monolayer Sb2Te3/Bi(0001) by ML-r2SCAN+rVV10 with HSE06 band edges (remark: this method failed a lab check) -> n-type SBH -0.2 eV